Surrogate-model predictions

formula, theory, remark, work of separation [J/m²]
cubic Mo3Ga(110)/tetragonal InBi(001), ML-estimated r²SCAN+rVV10, -, 2.89
Pnma TiSi(001) on P-6m2 InSe(0001), ML-estimated r²SCAN+rVV10, this method failed a lab check: work of separation, 0.68
Sc(0001)/CaO(110) interface, ML-estimated r²SCAN+rVV10, this method failed a lab check: a work of adhesion's change between two substrates, 1.86
trigonal SiTe2(0001)/α-Al(111), ML-estimated r²SCAN+rVV10, -, 0.79
fluorite-type DyH2(111)/orthorhombic SrCaGe(001), ML-estimated r²SCAN+rVV10, this method failed a lab check: work of separation, 0.93
perovskite YScO3(100)/fluorite-type HgF2(110), ML-estimated r²SCAN+rVV10, -, 2.2
cubic ZrRh3(110)/cubic antiperovskite Ca3PN(110), ML-estimated r²SCAN+rVV10, this method failed a lab check: work of separation, 2.43
trigonal HfS2(0001)/lorándite TlAsS2(001), ML-estimated r²SCAN+rVV10, -, 0.31
P63/mmc MnTe(10-10) on P4/nmm PrOBr(001), ML-estimated r²SCAN+rVV10, -, 0.23
P-3m1 PdTe2(0001) on Pnma PtSi(100), ML-estimated r²SCAN+rVV10, -, 1.3
C15 MgCu2(100)/cubic RuSi(110), ML-estimated r²SCAN+rVV10, this method failed a lab check: work of separation, 3.05
cubic TiRu(110)/cubic YMg(111), ML-estimated r²SCAN+rVV10, -, 2.7
P-3m1 Pr2O2S(01-11) on I-42m Zr3GeO8(101), ML-estimated r²SCAN+rVV10, -, 1.56
P3121 BaZnO2(10-10) on Pnma SrZnO2(001), ML-estimated r²SCAN+rVV10, -, 1.92
cubic FeNi3(110)/trigonal SiTe2(0001), ML-estimated r²SCAN+rVV10, -, 2.4
body-centered tetragonal In(001)/monoclinic LaNbO4(110), ML-estimated r²SCAN+rVV10, this method failed a lab check: work of separation, 0.65